Machine-learning estimates, not calculations

Compound & Functional & Remark & Work of separation per unit area [J m⁻²] \\
\hline
cubic ErSb(100) on hexagonal Hf(10$\bar{1}$0) & ML-r²SCAN+rVV10 & - & 2.2 \\
cubic CoSi$_{2}$(111) on rhombohedral KLaO$_{2}$(0001) & ML-r²SCAN+rVV10 & this method failed a lab check: work of separation & 0.6 \\
cubic Ti$_{2}$C(111) on W(111) (Im$\bar{3}$m) & ML-r²SCAN+rVV10 & - & 4.7 \\
Pm-3m LuPd(111) on F-43m InSb(111)A & ML-r²SCAN+rVV10 & this method failed a lab check: work of separation & 2.1 \\
hexagonal Pt$_{2}$Si$_{3}$(10$\bar{1}$0) on monoclinic Ba$_{2}$Bi$_{2}$O$_{5}$(100) & ML-r²SCAN+rVV10 & this method failed a lab check: work of separation & 1.3 \\
cubic CsCl(100) on cubic ZnSe(110) & ML-r²SCAN+rVV10 & - & 0.5 \\
hexagonal ZrNi$_{3}$(10$\bar{1}$0) on rhombohedral Bi$_{4}$Te$_{3}$(10$\bar{1}$4) & ML-r²SCAN+rVV10 & this method failed a lab check: work of separation & 2.4 \\
orthorhombic Zr$_{2}$Se(100) on tetragonal MnPd(110) & ML-r²SCAN+rVV10 & - & 2.4 \\
Pca21 HfO2(100) on I-42m NiSi3P4(102) & ML-r²SCAN+rVV10 & - & 1 \\
rhombohedral RbHoS$_{2}$(11$\bar{2}$0) on tetragonal Dy$_{2}$O$_{2}$Te(101) & ML-r²SCAN+rVV10 & - & 0.8 \\
trigonal Li$_{2}$ZrF$_{6}$(10$\bar{1}$0) on cubic SrPo(100) & ML-r²SCAN+rVV10 & - & 0.5 \\
cubic YP(100) on orthorhombic RuGa$_{2}$(001) & ML-r²SCAN+rVV10 & this method failed a lab check: work of separation & 1.8 \\
hexagonal NbB$_{2}$(0001) on cubic SiC$_{2}$N$_{4}$(111) & ML-r²SCAN+rVV10 & this method failed a lab check: work of separation & 2.2 \\
hexagonal Ru(0001) on cubic BeSe(110) & ML-r²SCAN+rVV10 & this method failed a lab check: work of separation & 1.6 \\
cubic Ag(111) on trigonal Ag$_{2}$F(10$\bar{1}$0) & ML-r²SCAN+rVV10 & - & 1.5 \\
cubic MgAg(110) on tetragonal BaWO$_{4}$(001) & ML-r²SCAN+rVV10 & this method failed a lab check: work of separation & 0.7 \\